Surrogate-model predictions

Compound; Space group; Case; Functional; Remark; Result
wurtzite GaN; P63mc; Re_Ga substitution paired with a Ti_Ga substitution; ML-estimated HSE06; shallow levels aren't counted; transition level above valence band (+4/+3) 0.17 eV
polar orthorhombic HfO2; -; one F atom in place of a host O atom paired with one Sn atom in place of a host Hf atom at nearest-neighbour distance; surrogate HSE06; shallow levels aren't counted; +1/-1 thermodynamic level (from VBM) 4.32 eV
SiC; P63mc; Fe on interstitial sites in charge state +1, 4H; ML-r2SCAN; -; activation energy for migration 2.35 eV
diamond cubic Si; Fd-3m; nearest-neighbor pair of germanium on the silicon site and cadmium replacing a silicon atom; ML-predicted HSE06; -; charge-neutral pair binding energy 0.16 eV
InGaZnO4; P2/m; S at a site normally held by O and substitutional P on the O site on neighbouring sites, an ordered alloy; estimated HSE06; -; binding energy (positive if they attract) (P_O(-1) + S_O(0) → P_O–S_O(-1)) 0.17 eV
hafnon, HfSiO4; -; nearest-neighbor pair of substitutional titanium on the silicon sublattice and arsenic replacing an oxygen atom; estimated HSE06; -; binding energy (positive if they attract) (As_O(+1) + Ti_Si(0) → As_O–Ti_Si(+1)) 0.92 eV
wurtzite BeO; -; complex of one Cd atom in place of a host Be atom and Ta occupying one Be site at nearest-neighbour separation; estimated HSE06; shallow levels aren't counted; +2/+1 level relative to the VBM 3.96 eV
θ-Al2O3; -; Be in place of one Al atom paired with In in place of one Al atom; ML-predicted HSE06; -; binding energy of the pair in charge state 0 0.11 eV
α-quartz SiO2; -; substitutional zinc on the silicon sublattice next to zinc in place of one silicon atom; ML-HSE06; -; energy gain upon Zn_Si(0) + Zn_Si(+1) → Zn_Si–Zn_Si(+1) 1.89 eV
diamond (C); -; one B atom in place of a host C atom and Cd on the C sublattice side by side; estimated HSE06; shallow levels aren't counted; thermodynamic charge transition level (-2/-3) from the valence band 5.24 eV
ZB GaAs; -; K-on-Ga substitution in the first coordination shell of the F_i defect; estimated HSE06; shallow levels aren't counted; position of the -1/-2 level above the VBM 0.88 eV
m-ZrO2; -; first-neighbour pair formed by one Cu atom in an interstitial position and the Se_O substitutional defect; ML-predicted HSE06; -; fixed-charge binding energy for Se_O(0) + Cu_i(+2) → Se_O–Cu_i(+2) 0.43 eV